Estimates, from a fitted model

# ML-estimated highest Γ-point phonon frequency [THz]; ML-estimated nanoindentation hardness [GPa]
Ge2NCl5: 24.4 1.12
RbTa<sub>6</sub>EuTiO<sub>19</sub>: 29.1 8.8
GdB<sub>2</sub>BrO<sub>4</sub>: 42.9 5.9
strontium copper vanadium selenide Sr<sub>10</sub>Cu<sub>5</sub>V<sub>10</sub>Se<sub>29</sub> [C2, #5]: 8.93 2.54
Hg<sub>2</sub>MnGeSe<sub>4</sub>: 8.38 1.28
cesium technetium iodide Cs<sub>2</sub>TcI<sub>6</sub>: 5.96 0.80
S<sub>0.99</sub>O<sub>0.01</sub>F<sub>4</sub>: 28.4 0.84
CaEuTi2O6: 22.5 9.6
indium gallium arsenide In<sub>0.46</sub>Ga<sub>0.54</sub>As: 7.69 5.0
ScSbBe2O6: 27.9 10.0
AuC<sub>9</sub>S: 62.9 8.0
cesium aluminum hydride Cs<sub>7</sub>Al<sub>2</sub>H<sub>13</sub>: 40.5 1.81
indium silver iodide InAgI<sub>4</sub>: 5.11 0.79
Ba<sub>3</sub>Tm<sub>2</sub>TeO<sub>5</sub>: 18.8 4.55
potassium sodium niobium oxide K<sub>0.12</sub>Na<sub>0.88</sub>NbO<sub>3</sub>: 25.1 5.7
Sr<sub>2</sub>TaH<sub>4</sub>F<sub>13</sub>: 44.6 1.47
rubidium lithium oxide Rb<sub>1.99</sub>Li<sub>0.01</sub>O<sub>2</sub>: 24.2 1.21
Cs4LiInBr8: 7.24 0.58
Hf0.4Zr0.6SiO4 [I41/amd]: 30.8 17.3
chromium copper oxide CrCu<sub>6</sub>O<sub>8</sub>: 21.2 4.87
sodium lithium osmium oxide Na<sub>1.6</sub>Li<sub>0.4</sub>OsO<sub>4</sub> [P-62m, #189]: 24.8 4.92
barium niobium cadmium oxide Ba<sub>3</sub>Nb<sub>2</sub>CdO<sub>9</sub>: 24.4 7.8
mercury phosphide Hg<sub>3</sub>P: 7.56 1.06
Ba<sub>2</sub>LiIO<sub>6</sub>: 21.1 5.1